Neural-network predictions

We ran ML-r²SCAN on Y4N2Se2S (C2/m) (at 300 K) and found that its phonon thermal conductivity of the isotopically pure crystal is 6.5 W/(m·K).

We ran ML-r²SCAN on Eu3Y2Ta3Nb2O20 (C2/m) (temperature: 300) and found that its average lattice thermal conductivity κ$_L$ at 300 K without isotope scattering (Boltzmann transport equation, r2SCAN) is 3.06 W/(m·K).

We ran ML-r²SCAN on orthorhombic Cd2 Hg1 Te3 (Fdd2) (temperature: 300) and found that its average lattice thermal conductivity κ$_L$ at 300 K without isotope scattering (Boltzmann transport equation, r2SCAN) is 0.83 W/(m·K).

When monoclinic O16 Te7 W1 (C2) (at 300 K) is calculated with ML-r2SCAN+rVV10, the phonon thermal conductivity of the isotopically pure crystal is 1.40 W/(m·K).

When triclinic F4 Mn1 O7 V4 (P-1) (at 300 K) is calculated with ML-r2SCAN+U, the phonon thermal conductivity of the isotopically pure crystal is 6.5 W/(m·K).

When orthorhombic Bi1 La3 S6 (Pmn2$_1$) (temperature: 300) is calculated with ML-r2SCAN+rVV10, the average lattice thermal conductivity κ$_L$ at 300 K without isotope scattering (Boltzmann transport equation, r2SCAN) is 1.37 W/(m·K).

We ran ML-r²SCAN on BeZnP4 (P41) and found that its average lattice thermal conductivity κ$_L$ at 300 K without isotope scattering (Boltzmann transport equation, r2SCAN) is 25.4 W/(m·K).

We ran ML-r2SCAN+rVV10 on ZrTiPd2Sn2 (Pm) and found that its average lattice thermal conductivity κ$_L$ at 300 K without isotope scattering (Boltzmann transport equation, r2SCAN) is 10.8 W/(m·K).

When Cd2SiTe2Se2 (C2) is calculated with ML-r²SCAN, the average lattice thermal conductivity κ$_L$ at 300 K without isotope scattering (Boltzmann transport equation, r2SCAN) is 2.51 W/(m·K).

When orthorhombic zirconium oxydifluoride (Pnna) (at 300 K) is calculated with ML-r²SCAN, the phonon thermal conductivity of the isotopically pure crystal is 4.3 W/(m·K).

We ran ML-r²SCAN on monoclinic Ba5 Cu1 O16 Pd3 Pt1 Y1 (Pm) (at 300 K) and found that its phonon thermal conductivity of the isotopically pure crystal is 2.57 W/(m·K).

We ran ML-r2SCAN+rVV10 on monoclinic Cs2 Ge1 Pd1 S3 (Pc) and found that its average lattice thermal conductivity κ$_L$ at 300 K without isotope scattering (Boltzmann transport equation, r2SCAN) is 0.53 W/(m·K).

When monoclinic O11 Pr2 W4 (C2/c) (at 300 K) is calculated with ML-r²SCAN, the phonon thermal conductivity of the isotopically pure crystal is 7.0 W/(m·K).

We ran ML-r2SCAN+rVV10 on cubic S8 Sn1 Zn7 (Fm-3m) (at 300 K) and found that its phonon thermal conductivity of the isotopically pure crystal is 1.78 W/(m·K).

When monoclinic Sb1 Sc1 Te3 (P2$_1$/m) (at 300 K) is calculated with ML-r2SCAN+rVV10, the phonon thermal conductivity of the isotopically pure crystal is 2.64 W/(m·K).

We ran ML-r²SCAN on Pb4Sn2RuAsO13 (P21) (temperature: 300) and found that its average lattice thermal conductivity κ$_L$ at 300 K without isotope scattering (Boltzmann transport equation, r2SCAN) is 1.13 W/(m·K).